Properties predicted by machine learning for materials that may not exist (not simulated directly):

[an ML model of the study of adsorption in HSE06 (starting from r2SCAN's structures)] BaC6 [P63/mmc], (21-30) surface: adsorption energy of COOH by HSE06 = -1.4 eV
[an ML model of the study of adsorption in HSE06 (starting from r2SCAN+rVV10's structures)] BaAg2SiTe4 [I222], (010) facet: adsorption energy of O by HSE06 = 0.9 eV
[ML-RPBE] SrMg3Si2Ni6Au4 [P2], (120) facet: adsorption energy of H by RPBE = -0.5 eV
[an ML model of the study of adsorption in HSE06+D4 (starting from r2SCAN+rVV10's structures)] Ag2Sc2Te3Se [C2], (101) facet: adsorption energy of C by HSE06+D4 = 4.5 eV
[an ML model of the study of adsorption in HSE06 (starting from r2SCAN's structures)] FrBe4As3 [P4/mmm], (110) surface: adsorption energy of NH3 by HSE06 = -0.9 eV
[an ML model of the study of adsorption in HSE06+D4 (starting from r2SCAN's structures)] ScNbC2 [R-3m], (0001) facet: adsorption energy of F by HSE06+D4 = -2.5 eV
[an ML model of the study of adsorption in HSE06 (starting from r2SCAN's structures)] K3Sr10Cu2Ta15O50 [P2/m], (001) facet: adsorption energy of NH3 by HSE06 = -0.9 eV
[ML-RPBE] Sc3MnAl10Co2As5 [P1], (1-10) facet: adsorption energy of H by RPBE = -0.4 eV
[ML-RPBE] LaLu9Cd3Sn3Rh6 [P-3m1], (12-32) facet: adsorption energy of O by RPBE = -2.1 eV
[an ML model of the study of adsorption in HSE06+D4 (starting from r2SCAN's structures)] Sb2Te2S [Pnma], (011) facet: adsorption energy of H by HSE06+D4 = 0.6 eV
[ML-RPBE] LaTiSi3 [P6_3/mmc], (0001) facet: adsorption energy of H by RPBE = -0.4 eV
[ML-RPBE] NdCo2In [Pmma], (001) facet: adsorption energy of CH3 by RPBE = 0.7 eV